Neural-network predictions for possibly hypothetical materials (not simulated directly):

SrS(100) deposited on NbRuSb(110) by ML-r2SCAN+rVV10 with HSE06 band edges -> VBO (film relative to the substrate) -2.27 eV
SrTiO3(110) deposited on Si(110) by ML-r2SCAN+rVV10 with HSE06 band edges -> VBO (film relative to the substrate) -2.96 eV
SiSe2(010) deposited on BaSnO3(100), fit 2 by ML-r2SCAN+rVV10 with HSE06 band edges -> VBO (film relative to the substrate) -0.14 eV
ThO2(110) deposited on Cu3AsS4(010) by ML-r2SCAN+rVV10 with HSE06 band edges -> VBO (film relative to the substrate) -1.94 eV
hexagonal CuI(11-20) deposited on Tm2O2S(01-11) by ML-r2SCAN+rVV10 with HSE06 band edges (remark: 4f levels left out) -> VBO (film relative to the substrate) 1.31 eV
Pnnm OsP2(010) on R-3c Al2O3(0001) by ML-r2SCAN+rVV10 with HSE06 band edges -> VBO (film relative to the substrate) 1.34 eV
MgTe2O5(110) deposited on GaAs(100), fit 2 by ML-r2SCAN+rVV10 with HSE06 band edges -> VBO (film relative to the substrate) -1.67 eV
Ibam Ba2ZnBi2(011) on I-4 InPS4(100) by ML-r2SCAN+rVV10 with HSE06 band edges -> VBO (film relative to the substrate) 2.52 eV
I4/mmm SnF4(001) on P-3m1 CaMg2Bi2(0001) by ML-r2SCAN+rVV10 with HSE06 band edges -> VBO (film relative to the substrate) -5.89 eV
BeO(0001)B deposited on Bi2Al4O9(100), fit 2 by ML-r2SCAN+rVV10 with HSE06 band edges -> VBO (film relative to the substrate) -1.67 eV
hexagonal BN(0001) deposited on Li2S(111) by ML-r2SCAN+rVV10 with HSE06 band edges -> VBO (film relative to the substrate) -1.69 eV
Ba3TiS5(001) deposited on GaSb(100), fit 2 by ML-r2SCAN+rVV10 with HSE06 band edges -> VBO (film relative to the substrate) -1.26 eV